Estimates, from a fitted model

ML-estimated Debye temperature [K]:
YCu2Ta2S2O4, 313
Na6Al3Ga3S14W, 255
CoH3 (space group P213, #198), 642
Mg3As0.4975Bi1.4925Te0.006Li0.004, 192
GdZnSbO (space group P4/nmm, #129), 242
La3NiSb5, 237
CsNi2S2, 198
MnIn3Rh, 231
FNNb2, 452
BiInSe, 146
Te4SiNi, 186
Ti0.98Ta0.02, 390
Zn3In2Si5Sn3O19, 374
PtGe5, 311
Ca0.32Cd0.68B2O4, 529
Co15Ir2S15, 395
Ag2LaTe2, 167
K2Zn2.4Be0.6Se4, 216
LuRe2SiC, 308
Ba0.92Co4Bi8.2Sn3.8, 196
Dy0.75Y0.25PPd (space group F-43m), 287
ScSnN2, 497
Sm2InCu2 (space group P4/mbm), 232
BaNiTe2, 194
NaLaMgMoO6, 464
CeHf4As12, 310
Nb0.78Ta0.22, 256
Ti3BIr, 452
BaBi2Pt, 163
Sn0.76Ni0.24, 245
Hf2RhIn8, 210
Ce4Eu3Pt4, 151